Estimates, from a fitted model

# ML-estimated band gap [eV]
magnesium molybdenum selenide MgMoSe4: 1.37
GaNaSTe: 2.49
lithium gallium indium telluride LiGa0.48In0.52Te2 (I-42d): 1.85
Yb4S0.2Cl6O0.8: 2.23
cesium rubidium tin iodide Cs0.6Rb0.4SnI3: 1.39
Y2K2Sb2S9: 2.07
ordered ZnTe0.5Se0.5 (Fm-3m): 1.60
cesium erbium zinc sulfide CsErZnS3 (Cmcm): 3.35
V2LiHS6: 1.18
AlMn2HS5: 2.03
TlCs2IBr2: 3.76
GeBiBS4: 1.95
samarium yttrium cobalt oxide SmY5CoO10: 3.06
Rb3Se3Y: 2.68
BaSb0.05Y0.95AgTe3: 1.44
Bi2Sn2In4Te3Se2: 0.38
AlLi4Sr2H3S7: 3.95
CdSb2Se4: 1.14
Zn0.99Al0.01O: 3.32
Al6Si3C6N8: 4.77
Al4GeO4 (Pa-3): 2.91
Ga0.8Fe0.2I3O9: 2.67
Rb0.1Cs0.9SbTeO6: 2.92
Ag2Al2La2Se3Cl8: 3.44
indium gallium mercury selenide In1.58Ga0.42HgSe4: 1.52
Y2Ba3Ge3O8: 2.99
Li2EuSiTe0.6S3.4: 2.48
Sn0.9Ge0.1S2: 2.37
Tl3Mn3HoC9N10: 2.95
europium gadolinium aluminum selenide Eu2GdAlSe5: 1.96
Ag2ZnSiSe4: 2.36
scandium hydride ScH3: 2.38